Output of a DFT surrogate (not calculations):

Substitutional Br on the S site in MnCaSiS₄ (Pmn2₁, No. 31) (in the growth that favours it most) was studied in ML-r2SCAN+rVV10 with HSE06 band edges (remark: further charges may be stable), where its midgap formation energy equals 1.17 eV.
Within ML-r2SCAN with HSE06 band edges, O vacancy in CaSnO3 (R3c) (in the growth that favours it most) (remark: further charges may be stable) is found to have a midgap formation energy of 0.35 eV.
Within ML-r2SCAN with HSE06 band edges, an O vacancy in MoSr₃O₆ (R3̄, No. 148) (in the growth that favours it most) (remark: further charges may be stable) is found to have a midgap formation energy of -0.91 eV.
The P interstitial in Bi₂Ba₂O₅ (C2/m, No. 12) was studied in an ML model of the study of a defect (r2SCAN, against HSE06's band edges) (remark: further charges may be stable), where its defect formation enthalpy at mid-gap E_F under the growth conditions most favourable to the defect equals 4.18 eV.
Within ML-r2SCAN with HSE06 band edges, an O interstitial in In₂Sr₂O₅ (Ima2, No. 46) (in the growth that favours it most) (remark: further charges may be stable) is found to have a midgap formation energy of 0.85 eV.
Substitutional P on the S site in VK₃S₄ (Pnma, No. 62) was studied in an ML model of the study of a defect (r2SCAN, against HSE06's band edges, with one trapped carrier's self-interaction removed) (remark: further charges may be stable), where its defect formation enthalpy at mid-gap E_F under the growth conditions most favourable to the defect equals 1.64 eV.
A N vacancy in Be₂GeSnN₄ (I4̄, No. 82) (in the growth that favours it most) was studied in ML-r2SCAN with HSE06 band edges (remark: further charges may be stable), where its midgap formation energy equals 1.77 eV.
Substitutional Te on the Se site in C₂Se₂Br₄ (Pbca, No. 61) was studied in an ML model of the study of a defect (r2SCAN+rVV10, against HSE06's band edges) (remark: further charges may be stable), where its defect formation enthalpy at mid-gap E_F under the growth conditions most favourable to the defect equals 0.38 eV.